lanthanum scandium oxide (La₉Sc₇O₂₄) (space group P1̄) / ML-r²SCAN (remark: without LO-TO splitting) / highest optical phonon frequency at Γ: 675 1/cm
Ru2Pt3O9 (space group I23) / ML-r²SCAN (remark: without LO-TO splitting) / highest optical phonon frequency at Γ: 677 1/cm
neodymium uranium oxide (Nd₆UO₁₂) (space group P2/c) / ML-r²SCAN (remark: without LO-TO splitting) / highest optical phonon frequency at Γ: 693 1/cm
strontium tantalum nitride (Sr₂TaN₃) (space group Cmc2₁) / ML-r²SCAN (remark: without LO-TO splitting) / highest optical phonon frequency at Γ: 861 1/cm